None of the values below was calculated or measured; each is a machine-learned estimate of what the named method would yield. Some random noise has been added.

If you need the segregation energy (minimum dopant energy over interface sites minus its energy within the semiconductor) for the As-on-Si substitution placed at the Mg-on-Si(100) interface (remark: an idealized interface), ML-estimated r2SCAN gives -0.3 eV.
The predicted interfacial dopant segregation energy for an interface between Rh2Ge and Ge(111) containing Cl at an interstitial site (remark: an idealized interface), using ML-estimated r2SCAN, is -2.4 eV.
The ML-estimated r2SCAN functional places the dopant segregation energy (positive if the dopant prefers the semiconductor interior to every interface site) for an interface between CaSi and Ge(100) containing interstitial B (remark: an idealized interface) at about -3.5 eV.
For interstitial Cl in the interfacial region of LaPb3 (relaxed from COD 1538830)/Ge(100) (remark: an idealized interface), the best-site segregation energy (interface minus semiconductor interior) at the ML-estimated r2SCAN level of theory is -4.4 eV.
For reference, the ML-estimated r2SCAN dopant segregation energy (best interface site relative to the semiconductor interior, negative if the interface is preferred) for interstitial Cu where NbPd3 meets Ge(100) (remark: an idealized interface) is -1.39 eV.
Density functional theory with ML-estimated r2SCAN puts the bulk-to-interface transfer energy (dopant energy at the best interface site minus that in the semiconductor) for a substitutional N atom at the interface of BaGe on Si(100) (remark: an idealized interface) at -1.78 eV.
In the case of an interstitial Cl atom located at the Ge(110)/PdH boundary (remark: an idealized interface), the interface segregation energy (referenced to the dopant inside the semiconductor, negative if the best interface site attracts it) from ML-estimated r2SCAN is about -3.4 eV.
Question: For Sb on a host lattice site placed at the a-Nb2O5-on-Si(100) interface (remark: an idealized interface; a learned potential made the glass), what is the bulk-to-interface transfer energy (dopant energy at the best interface site minus that in the semiconductor) in ML-estimated r2SCAN? Answer: about -1.0 eV.
